Surrogate-model predictions

Cu3PSe4(010)/Tb2O2Te(101) by surrogate r²SCAN+rVV10 -> ideal work of separation 0.67 J/m²